Cs3V3O8 (P-3m1) / ML-r2SCAN+U shifted to the HSE06 gap / theoretical maximum power conversion efficiency of a 0.5 μm thick solar cell from direct absorption 2.2 %
Ti5Ra3O15 (P4/mbm) / ML-DFT (r2SCAN) / elastic stiffness constant C33 225 GPa